Machine-learning estimates, not calculations

monoclinic ordered Hf0.5Zr0.5O2 in Pc, B_{Hf}-Y_{Hf} associate, an ordered alloy
functional: ML-predicted HSE06
association energy (B_{Hf}^{1+} + Y_{Hf}^{0} -> (B_{Hf}-Y_{Hf})^{1+}, > 0 is attractive): 1.29 eV

2H-tungsten diselenide in P6_3/mmc, Si_{Se}-Ti_{W} associate
functional: estimated HSE06
association energy (neutral defects, > 0 is attractive): 0.38 eV

4H-silicon carbide in P6_3mc, Sn_{Si}-Sn_{Si} associate
functional: ML-predicted HSE06
association energy (Sn_{Si}^{0} + Sn_{Si}^{0} -> (Sn_{Si}-Sn_{Si})^{0}, > 0 is attractive): -0.17 eV

α-quartz silica, Cu_{Si}-S_{O} associate
functional: estimated HSE06
association energy (Cu_{Si}^{3-} + S_{O}^{0} -> (Cu_{Si}-S_{O})^{3-}, > 0 is attractive): 1.12 eV